ML estimates for known or invented materials (not first-principles results)

ScAuZr (F-43m), Mg on Sc's site | ML-HSE06 (remark: further charges may be stable) | trap depth Ec − Et (0/-1): 0.82 eV